Surrogate-model predictions

| Formula | Method | Remark | W_sep [J m-2] |
|---|---|---|---|
| P21/m MoTe2(001) on P6422 TaSi2(10-10) | ML-r2SCAN+rVV10 | - | 1.38 |
| I4/mcm Mo5Si3(100) on P63/mmc Cr2AlC(0001) | ML-r2SCAN+rVV10 | - | 5.05 |
| Fm-3m ZrN(100) on I-42d SiO2(100) | ML-r2SCAN+rVV10 | this method failed a lab check: work of separation | 2.15 |
| cubic ZrIr₃(100) grown on tetragonal ZrS(001) | ML-r2SCAN+rVV10 | - | 2.76 |
| tetragonal MoSi₂(001) grown on α-Al(110) | ML-r2SCAN+rVV10 | - | 2.41 |
| Fdd2 Ag2O3(010) on P-6m2 GaSe(0001) | ML-r2SCAN+rVV10 | - | 0.67 |
| CsCl-type HoRh(111) grown on cubic AlAs(100) | ML-r2SCAN+rVV10 | this method failed a lab check: work of separation | 2.85 |
| Fddd TiSi2(010) on R-3m KSmS2(0001) | ML-r2SCAN+rVV10 | this method failed a lab check: work of separation | 0.3 |